Neural-network predictions for real and hypothetical materials (not calculations)

Formula  Method  Remark  Mass density [g cm⁻³]
a-NiBC (atomic ratio Ni:B:C = 62:28:10)  ML-r2SCAN meta-GGA  a learned potential made the glass  7.65
melt-quenched amorphous Al–B–Si–O–N (15.4 at.% Al, 12.9 at.% B, 12.1 at.% Si, 45.3 at.% O and 14.3 at.% N)  ML-r²SCAN+rVV10  a learned potential made the glass  2.57